Approximate values from a learned model for possibly hypothetical materials (not first-principles results):

We ran ML-r2SCAN on CoSi on InAs(001) and found that its interfacial energy σ is 1.7 J/m^2.
When the interface between V (110) and NaTaO3 (120) is calculated with ML-r²SCAN+rVV10 with HSE06 band edges, the n-SBH is 0.0 eV.
We ran ML-HSE06 on HfSnS4(311) surface [Cmmm] (from the bulk band edges) and found that its valence band maximum below the vacuum level is 6.8 eV.
We ran ML-r²SCAN with HSE06's shift on B0.55Si0.42K0.03O1.68 glass (remark: a learned potential made the glass; this method failed a lab check) and found that its predicted Tauc gap is 8.1 eV.
We ran ML-HSE06 with spin–orbit coupling on In0.5625Ga0.4375As/In0.5Al0.5P on In0.25Al0.75As(001) (remark: this method failed a lab check) and found that its conduction band offset of In0.5Al0.5P with respect to In0.5625Ga0.4375As is 0.6 eV.
When amorphous Mg–Ta–La–O (42.7 at.% Mg, 2.8 at.% Ta, 1.9 at.% La and 52.6 at.% O) is calculated with ML-r2SCAN (remark: a learned potential made the glass), the static relative permittivity εr is 12.
We ran ML-r2SCAN on the amorphous SiO2/HfO2 interface modified by an oxide layer of 75 at.% Ge and 25 at.% Tl on a cation basis (remark: a learned potential made the glass; this method failed a lab check; the HfO2 is largely crystalline) and found that its ΔVth is -0.51 V.
When the Nb_Pr + Pr_Nb antisite pair in Pr7ScNb8O32 [C2] (charge: 0) is calculated with ML-r2SCAN, the formation energy of a pair of neighbouring anti-site defects is 2.6 eV.
We ran ML-r²SCAN with HSE06's shift on Ge0.5Sb0.4Se0.1 glass (remark: a learned potential made the glass; this method failed a lab check) and found that its predicted Tauc gap is 0.3 eV.
When ordered ScGa0.5Al0.5Te3 [P21/m] is calculated with ML-r²SCAN+rVV10, the elastic shear modulus is 16 GPa.
We ran ML-r²SCAN+rVV10 with HSE06 band edges on the Ir2Si (001) [Pnma]/TiPtGe (110) [F-43m] contact (remark: this method failed a lab check) and found that its n-SBH is 1.0 eV.
We ran ML-r²SCAN+rVV10 on a PtCoO2 (0001) [R-3m]/CaAl4O7 (100) [C2/c] junction (remark: this method failed a lab check) and found that its W_sep is 1.9 J/m^2.